According to ML-r²SCAN+rVV10 with HSE06 band edges, the ZrO2(111) (baddeleyite type)/Al(001) interface has a Schottky barrier Φ_n of 0.95 eV. At the ML-r²SCAN+rVV10 level, amorphous Hf40Al21Ta20Zr19 oxide (remark: a learned potential made the glass) shows an E_form of -3.46 eV atom⁻¹.